Output of a DFT surrogate for known or invented materials (not simulated directly)

Calculations on Mg2V3Cr3O18 (space group Cc) with ML-r²SCAN yield an elastic constant (C11) of 96 GPa. With ML-r²SCAN, we obtain for Mg2O5Pr2 (space group Pbam) an elastic constant (C11) of 221 GPa. Calculations on FeGa4Y5 (space group P4/mmm) with ML-r²SCAN yield an elastic constant (C11) of 92 GPa. With ML-r²SCAN, we obtain for Au8Ca3Mg5Y3 (space group Cmm2) an elastic constant (C11) of 94 GPa.